Machine-learning estimates, not calculations

* orthorhombic cobalt monoboride (001) on top of hexagonal cobalt(10-11): ML-predicted r²SCAN+rVV10 work of separation per unit area 4.36 J m⁻²
* hexagonal niobium gallium carbide (0001) on top of hexagonal Zr5Si3(10-10): ML-predicted r²SCAN+rVV10 work of separation per unit area 4.42 J m⁻²